Approximate values from a learned model for possibly hypothetical materials (not calculations).

Compound  Symmetry  System  Functional  Remark  Result
ScNbNi2Sn2  R3m  -  ML-r²SCAN+rVV10  -  estimated energy band gap 0.55 eV
junction between Zn₀.₉₃₇₅Cd₀.₀₆₂₅O and Ga₀.₆₈₇₅Al₀.₃₁₂₅N grown on AlN(0001)  -  -  ML-HSE06 + SOC  this method failed a lab check  conduction band offset Ec(Al₀.₃₁₂₅Ga₀.₆₈₇₅N) − Ec(Cd₀.₀₆₂₅Zn₀.₉₃₇₅O) 0.98 eV
junction between Al₀.₂₅In₀.₇₅P and Zn₀.₆₈₇₅Mg₀.₃₁₂₅S₀.₈₇₅Se₀.₁₂₅ grown on GaAs(001)  -  -  ML-HSE06 + SOC  this method failed a lab check  conduction band offset Ec(Zn₀.₆₈₇₅Mg₀.₃₁₂₅S₀.₈₇₅Se₀.₁₂₅) − Ec(In₀.₇₅Al₀.₂₅P) 0.11 eV
Fe1 Na1 O7 Rb1 Sc3(112̄) surface  C2  from the bulk band edges  ML-r²SCAN+U  -  ionization energy 4.93 eV
Al1 O7 Ta1 W1(112) surface  Pnna  from the bulk band edges  ML-HSE06  -  ionization energy 9.08 eV
largely disordered HfPt electrode on ZrO₂  -  -  ML-r²SCAN  a learned potential made the glass; this method failed a lab check  EWF 3.66 eV
Os(0001)/ZrO₂(001) (baddeleyite type)  -  -  ML-r²SCAN+rVV10 with HSE06 band edges  -  ΦBn 1.71 eV
ErBi2O4Cl  P4/mmm  -  ML-r²SCANh  4f levels left out  estimated energy band gap 2.59 eV